These calculated values have been blurred a little, so none is exact

Crystal; Case; Functional; Remark; Hopping barrier for long-range diffusion (in all three dimensions) [eV]
zinc-blende CdTe; C interstitial [0], unpaired electrons: 2; approximate r2SCAN; "If the spin changes on the way, to 0 unpaired electrons, the barrier in r2SCAN could be as low as 0.78 eV; If the spin changes on the way, to 0 unpaired electrons, the barrier in HSE06 could be as low as 0.80 eV"; 0.66